Estimates, from a fitted model

For each compound: ML-estimated thermal conductivity [W/(cm K)]; ML-estimated atomic volume [Å³ per atom]; ML-estimated bulk modulus B [gigapascals]; ML-estimated shear modulus [GPa]
TbNd<sub>0.5</sub>Sm<sub>0.5</sub>O<sub>3</sub> is 0.017, 14.81, 148, 68
CF2 is 0.035, 13.87, 5.4, 3.4
AsBiCuO<sub>5</sub> is 0.024, 13.39, 57, 31
F<sub>5</sub>Na<sub>3</sub>Rh<sub>2</sub>S<sub>2</sub> is 0.021, 14.71, 46.9, 25
Ag<sub>5</sub>NaSe<sub>3</sub> is 0.0026, 21.5, 47.4, 14
Al<sub>4</sub>CCl<sub>6</sub>O [No. 160] is 0.017, 23.3, 20.8, 11
NNiTm is 0.19, 13.23, 167, 80
NbGaSe4 is 0.018, 24.5, 33.4, 21
O<sub>7</sub>Y<sub>2</sub>Zr<sub>2</sub> is 0.022, 13.08, 167, 90
Ga<sub>5</sub>S<sub>12</sub>Sm<sub>3</sub> is 0.015, 21.9, 63, 30
Hf0.9Y0.1O1.94 is 0.032, 11.63, 192, 90
AgGa3 is 0.41, 18.19, 66, 22
SrNi<sub>2</sub>P<sub>0.19</sub>Ge<sub>1.81</sub> is 0.15, 17.82, 71, 40
F<sub>10</sub>Ni<sub>3</sub>Rb<sub>4</sub> is 0.031, 14.78, 63, 33
Br<sub>3</sub>Sc [No. 148] is 0.017, 30.3, 15.3, 10
Sb<sub>1.39</sub>As<sub>0.61</sub> is 0.09, 27.4, 42.5, 25
Sc6Nb4O19 is 0.046, 11.55, 181, 80
Hf<sub>3</sub>S<sub>10</sub>Sr<sub>4</sub> [No. 69] is 0.011, 24.1, 73, 38
AgBiS<sub>6</sub>Te<sub>2</sub>Tm<sub>4</sub> is 0.0071, 24.9, 64, 27
Cd<sub>0.6</sub>Mn<sub>0.4</sub>Te is 0.015, 32.0, 36.8, 13
SmDy3S6 is 0.015, 22.6, 80, 37
F<sub>12</sub>S<sub>3</sub>Sb<sub>2</sub>Te<sub>3</sub> is 0.008, 19.74, 16.5, 9
Ba9In4Se13S2 is 0.0063, 30.4, 37.1, 20
NaFe1.3V0.7PO12S2 is 0.026, 12.32, 52, 35
Na<sub>0.018</sub>Li<sub>0.582</sub>Sn<sub>2</sub>As<sub>2</sub> is 0.057, 25.2, 42.4, 22
Mn<sub>3</sub>S<sub>6</sub>Si<sub>2</sub> is 0.029, 19.87, 42.8, 25
Mo<sub>0.5</sub>Ti<sub>0.5</sub>C<sub>0.99</sub> is 0.37, 10.18, 301, 210
Sn<sub>0.89</sub>Ge<sub>0.11</sub>S is 0.009, 24.4, 33.2, 19
Zr2.85Gd0.15Ni3As4 is 0.037, 15.93, 143, 71
Ge<sub>5</sub>S<sub>16</sub>Sr<sub>6</sub> is 0.012, 24.8, 41.5, 20
Gd<sub>2</sub>SnTe<sub>5</sub> is 0.009, 30.1, 48.1, 23
BaSH4O6 is 0.011, 11.44, 33.7, 13